## Cs8RbTl3I4Br8 (P-1)
ML-r2SCAN with spin–orbit coupling results
conduction spin splitting: 0 meV

## K2Co2PdO6 (C2/m)
ML-r2SCAN with spin–orbit coupling results
conduction spin splitting: 0 meV

## LiAuH2 (R-3m)
ML-r2SCAN with spin–orbit coupling results
conduction spin splitting: 0 meV

## Tl$_2$Pt$_2$Zr$_3$Se$_8$ (P$\bar{1}$)
ML-r2SCAN with spin–orbit coupling results
conduction spin splitting: 0 meV

## LaCuMg2S4 (Cmcm)
ML-r2SCAN with spin–orbit coupling results
conduction spin splitting: 0 meV

## Ag$_3$PaS$_4$ (P1)
ML-r2SCAN with spin–orbit coupling results
conduction spin splitting: 22 meV

## SrIn$_3$AgTe$_5$S (Cm)
ML-r2SCAN with spin–orbit coupling results
conduction spin splitting: 8 meV

## Ag3GeRh3O8 (C2/m)
ML-r2SCAN with spin–orbit coupling results
conduction spin splitting: 0 meV